ML-r2SCAN+rVV10 predicts that the (110) Cr2CdTe4 surface (space group Fd-3m) (from the bulk band edges) has an ionization potential of 5.14 eV. ML-DFT (r2SCAN) predicts that Ni5FeZn2Sb3Te4 (space group R3m) has a formation energy of -0.21 eV per atom. ML-DFT (r2SCAN) predicts that crystalline V3WN4 deposited on amorphous HfO2, interfacial oxygen 4.5 nm⁻² (remark: a learned potential made the glass; this method failed a lab check) has a WF_eff of 5.24 eV. ML-RPBE gives the (001) CrTiN surface (space group P4/nmm) a RPBE adsorption energy of OOH of 3.13 eV. ML-DFT (r2SCAN) predicts that Ta2O5–In2O3–TiO2 glass (47.1 mol% Ta2O5, 18.2 mol% In2O3, 34.7 mol% TiO2) (remark: a learned potential made the glass) has a total dielectric constant (electronic + ionic) of 19.8. ML-DFT (r2SCAN) gives In5AuO8 (space group F-43m) an estimated energy band gap of 0.00 eV. ML-r2SCAN+rVV10 with HSE06 band edges predicts that the Li_i defect in SnF4 (space group I4/mmm) (defect formation energy minimized over growth conditions) (remark: further charges may be stable) has a defect formation energy E^f for a mid-gap Fermi level of -1.03 eV. ML-DFT (r2SCAN) predicts that Mo2HoRbO8 (space group Pbcn) has a formation energy of -2.65 eV per atom. ML-DFT (r2SCAN) predicts that the (112) Ru3Ti2Zr surface (space group P4/mmm) has a work function of 3.96 eV. ML-DFT (r2SCAN) gives InBiO3 (space group R3c) a κL (avg., isotopically pure, 300 K, r2SCAN-BTE) of 4.1 W m⁻¹ K⁻¹. ML-r2SCAN with HSE06 band edges predicts that the O_i defect in VZnAgO4 (space group I-43m) (remark: further charges may be stable) has an E(0/-1) - E_VBM of 1.84 eV. ML-hybrid DFT (HSE06) predicts that the F_O defect in VAsO4 (space group C2/m) (remark: further charges may be stable) has an E(+1/0) - E_VBM of 1.79 eV. ML-DFT (r2SCAN) gives NiZr4H3 (space group P3m1) an estimated energy band gap of 0.00 eV. ML-r2SCAN+rVV10 with HSE06 band edges predicts that Li vacancy in Li9V2PbCl3O10 (space group Cm) (in the growth that favours it most) (remark: further charges may be stable) has a defect formation energy E^f for a mid-gap Fermi level of 1.36 eV. ML-r2SCAN+rVV10 predicts that Al0.66Hf0.34O0.67N0.67 glass (remark: a learned potential made the glass) has a modulus of elasticity of 176 GPa. ML-DFT (r2SCAN) predicts that the (107) Zn2Ni5Ge surface (space group I4/mmm) has a surface energy per unit area of 1.71 J/m2.